Crystal & Space group & System & Functional & Remark & Result \\
\hline
melt-quenched amorphous Ti$_{0.36}$La$_{0.32}$Zr$_{0.32}$O$_{1.84}$ & - & - & ML-r2SCAN with HSE06's shift & a learned potential made the glass; this method failed a lab check & estimated Tauc gap 4.5 eV \\
tetragonal yttrium rhenium oxide (Y$_{2}$ReO$_{5}$) & P4/n & neutral O vacancy, O-rich growth conditions & ML-r²SCAN & - & ΔE$_{f}$ 4.5 eV \\
C14H10O4S2 & C2/c & - & ML-HSE & - & formation energy -0.2 eV/atom \\
NbB$_{2}$/InGaP$_{2}$ (110) & - & - & ML-r²SCAN & - & interfacial energy 1.1 J/m² \\
Mg$_{2}$Si (111) with a Na$_{2}$S (111) overlayer & - & - & ML-r2SCAN+rVV10 & this method failed a lab check & interfacial work of separation 0.6 J/m² \\
hexagonal LiTeSn & P6$_{3}$/mmc & - & ML-r²SCAN & - & low-frequency dielectric constant 63 \\
monoclinic Cs$_{2}$GeS$_{4}$ & Pc & - & ML-r2SCAN and r2SCAN+rVV10 & - & low-frequency dielectric constant 7 \\
TiBSe6N2 & C2/m & - & ML-r2SCAN+rVV10 & without LO-TO splitting & highest optical phonon frequency at Γ 1709 cm^-1 \\
Al0.0625Ga0.9375As0.0625Sb0.9375/In0.75Al0.25As0.875Sb0.125 on Al0.875Ga0.125Sb(001) & - & - & ML-HSE06+SOC & this method failed a lab check & VBO (Al$_{0.0625}$Ga$_{0.9375}$As$_{0.0625}$Sb$_{0.9375}$ − In$_{0.75}$Al$_{0.25}$As$_{0.875}$Sb$_{0.125}$) 0.5 eV \\
Nb (111) on a SnO (001) substrate & - & - & ML-r2SCAN+rVV10 with HSE06 band edges & this method failed a lab check & electron Schottky barrier 0.0 eV \\
S2C & Pnnm & neutral S vacancy, S-rich & ML-r²SCAN & - & ΔE$_{f}$ 0.9 eV \\
monoclinic barium manganese aluminum fluoride (BaMnAlF$_{7}$) & C2/c & - & ML-r2SCAN+U and HSE06 & - & low-frequency dielectric constant 11 \\
Sr3P6PbN8O8 & #36 & - & ML-r²SCAN & - & ε$_{∞}$ 3.5 \\
Sr5Sb3F & I4/mcm & (001) surface, from the bulk band edges & ML-HSE & - & ionisation energy 4.0 eV \\
monoclinic sodium cerium neptunium sulfide (Na$_{2}$CeNpS$_{4}$) & P2/m & - & ML-r²SCAN & - & optical dielectric constant calculated with r2SCAN 5.5 \\
Al$_{x}$Ga$_{1-x}$N (x = 0.6875)/Cd$_{x}$Zn$_{1-x}$O (x = 0.125) interface, (0001) orientation, at the in-plane lattice constant of GaN & - & - & ML-HSE06+SOC & this method failed a lab check & CBO (Cd$_{0.125}$Zn$_{0.875}$O − Al$_{0.6875}$Ga$_{0.3125}$N) -1.5 eV \\
rhombohedral zinc platinum oxide (ZnPtO$_{3}$) & R$\bar{3}$ & - & ML-rev-vdW-DF2 & - & estimated E$_{g}$ 1.5 eV \\
LiNb2Sb2O4 & P-3m1 & - & ML-r2SCAN+D4 & - & shear modulus of elasticity 47 GPa \\
W(110) on MgGa2O4(001) (spinel structure) & - & - & ML-r2SCAN+rVV10 with HSE06 band edges & - & electron Schottky barrier 1.2 eV \\
hexagonal BaBrF$_{3}$ & P$\bar{6}$m2 & - & ML-PBE0 & without LO-TO splitting & highest optical phonon frequency at Γ 449 cm^-1 \\
trigonal Si$_{3}$N$_{4}$ (10$\bar{1}$0) with a Ba$_{2}$ZnO$_{3}$ (001) overlayer & - & - & ML-r2SCAN+rVV10 & this method failed a lab check & interfacial work of separation 2.7 J/m² \\
BAs (111)B on Sb$_{2}$TeSe$_{2}$ (0001) & - & - & ML-r2SCAN+rVV10 with HSE06 band edges & - & VBO (BAs − Sb$_{2}$TeSe$_{2}$) 0.4 eV \\
BeNi on amorphous Al2O3 with 2 O/nm² between them & - & - & ML-r²SCAN & a learned potential made the glass & work of separation W$_{sep}$ without relaxation 2.8 J/m² \\
monoclinic C$_{9}$H$_{13}$NO$_{2}$S & P2$_{1}$ & - & ML-r2SCAN+rVV10 & - & electron effective mass 5 m_0 \\